According to ML-r²SCAN+rVV10, Li2GaAl3O4N2 (Pmc21) has a formation energy per atom of -2.3 eV per atom.

At the ML-r²SCAN level, Ce1 H4 Y1 (P4/mmm) shows a formation energy per atom of -0.7 eV per atom.

At the ML-r²SCAN+U level, B1 Ge1 Mn1 O5 (P2$_1$/c) shows a formation energy per atom of -2.2 eV per atom.

At the ML-r²SCAN level, As2 Ca1 Sn1 Zn1 (Cmc2$_1$) shows a formation energy per atom of -0.7 eV per atom.